Surrogate-model predictions for materials that may not exist

With ML-DFT-r2SCAN, we obtain for Al2Cu5Ir [I4/mmm] an estimated Eg of 0.00 eV.